RhNi₁₅V₂Al₄Ti₃ (001) surface (I4mm) | ML-r²SCAN | surface energy 2.3 J m⁻²